Machine-learning estimates, not calculations

formula & functional & work of separation [J/m²] \\
\hline
hexagonal Tb(10$\bar{1}$1)/hexagonal TaB$_2$(10$\bar{1}$2) junction & ML-predicted r²SCAN+rVV10 & 3.86 \\
TiO$_2$(101) [I4$_1$/amd]/tetragonal Ag$_2$BaGeS$_4$(100) junction & ML-predicted r²SCAN+rVV10 & 0.33 \\